Values estimated by a neural network

We ran ML-DFT-r2SCAN on CrB3 (space group C2/m) and found that its shear elastic modulus is 245 GPa.

We ran ML-DFT-r2SCAN on Ti₂RuPt₃Ge₄ (space group P-4m2, No. 115) and found that its shear elastic modulus is 46.7 GPa.

We ran ML-r²SCAN+rVV10 on Sr₃Cr₃Pd₂Se₅O₂₄ (space group R3, No. 146) and found that its shear elastic modulus is 34.2 GPa.

When ZrCrPt₉ (space group I4/mmm, No. 139) is calculated with ML-DFT-r2SCAN, the shear elastic modulus is 87 GPa.

We ran ML-r²SCAN+rVV10 on Sc₂TiO₆ (space group P2₁/c, No. 14) and found that its shear elastic modulus is 64 GPa.

We ran ML-DFT-r2SCAN on Zr₃₆SnSi₁₇C₁₈ (space group P-6m2, No. 187) and found that its shear elastic modulus is 102 GPa.

When Mg₄In (space group I4/m, No. 87) is calculated with ML-DFT-r2SCAN, the shear elastic modulus is 19.4 GPa.

We ran ML-DFT-r2SCAN on Li₂BaGa₂O₂N₂ (space group P4₂/m, No. 84) and found that its shear elastic modulus is 64 GPa.

When MnNi₃Al₄ (space group R-3m, No. 166) is calculated with ML-DFT-r2SCAN, the shear elastic modulus is 73 GPa.

When SrRu₂Ge₃ (space group Cmcm, No. 63) is calculated with ML-DFT-r2SCAN, the shear elastic modulus is 53 GPa.

When F₉Ga₄N (space group I4/m, No. 87) is calculated with ML-DFT-r2SCAN, the shear elastic modulus is 41.3 GPa.

We ran ML-DFT-r2SCAN on Lu₃InO₆ (space group Ia-3, No. 206) and found that its shear elastic modulus is 68 GPa.